# Properties predicted by machine learning for known or invented materials (not first-principles results)

Calculations on Rb2MgZn2Sn2I12 (R-3m) with ML-DFT (r2SCAN) yield a Young's modulus of elasticity of 13.3 GPa.
With ML-DFT (r2SCAN), we obtain for K2TiF6 (P321) a vibrational free energy F_vib at T = 200 K of 26.9 meV per atom.